compound  space group  system  method  result
AlCuRuSc  #47  (1 1 1)-oriented surface  ML-r2SCAN meta-GGA  work function 4.0 eV
SnMgLa  #194  -  ML-r2SCAN meta-GGA  enthalpy of formation -0.7 eV/atom
Sr dissolved in Co (hcp) at 700 K  -  -  ML-r2SCAN meta-GGA  free energy change per solute atom on segregation from the bulk to grain boundaries -1.9 eV
Mo2OS3  P3m1  neutral Mo vacancy, Mo-rich  ML-r2SCAN+rVV10  E_f 7.1 eV